# Properties predicted by machine learning (not simulated directly)

With ML-DFT-r2SCAN, we obtain for Co₂Cu₃P (Pn3̄m, cubic) a K0 of 177 GPa.